{"compound": "(102)-oriented Zn₄TeIrSe₂O₁₄ surface", "space_group": "I4/mcm", "system": "from the bulk band edges", "method": "ML-DFT-HSE06", "conduction band minimum below the vacuum level [eV]": 5.12}
{"compound": "Si₀.₇₃B₀.₁₄Ca₀.₀₇Al₀.₀₆O₁.₈₃ glass", "method": "ML-r²SCAN with HSE06's shift", "remark": "a learned potential made the glass; this method failed a lab check", "refractive index at 633 nm": 1.487}